Calculated results with some random noise added

Formula, System, Functional, Remark, Result
4H-SiC, silicon on the carbon site beside an aluminum atom occupying a silicon site, approximate HSE06, -, fixed-charge binding energy for Al_Si(-1) + Si_C(0) → Al_Si–Si_C(-1) -0.08 eV
bixbyite In2O3, C on O's site next to Hf on In's site, approximate HSE06, the host may rearrange around C_O–Hf_In(+5); C_O–Hf_In(+5) may not be converged; the host may rearrange around C_O(+4), binding energy of the +5 complex -1.55 eV